{"formula": "Sr2MnZrSe5", "sg": "Cmc21", "xc": "ML-r²SCAN", "Curie Weiss temperature [K]": -195}
{"formula": "orthorhombic Ba2Ge5GaAl4", "sg": "Amm2", "xc": "ML-r²SCAN", "states at the Fermi level [per eV per atom]": 0.22}
{"formula": "orthorhombic Mo3C2", "sg": "Pnnm", "xc": "ML-r²SCAN", "interband ε2 (1 eV)": 47}
{"formula": "tetragonal Ca2Sn3Ir3Rh2", "sg": "I4mm", "xc": "ML-r²SCAN", "states at Fermi level [per eV per atom]": 0.51}
{"formula": "trigonal V2C", "sg": "P-3m1", "xc": "ML-r²SCAN", "bulk over shear modulus": 2.3}
{"formula": "monoclinic CsRbCdPt2O6", "sg": "C2/m", "xc": "ML-r2SCAN with spin–orbit coupling", "valence spin splitting coefficient α [eV Å]": 0.000}
{"formula": "triclinic Nb13Rh2", "sg": "P-1", "xc": "ML-r²SCAN", "states at Fermi level [per eV per atom]": 0.8}
{"formula": "LaAsO4", "sg": "P6222", "case": "at 300 K", "xc": "ML-r²SCAN", "heat capacity weighted anharmonic linewidth percent of frequency": 2.1}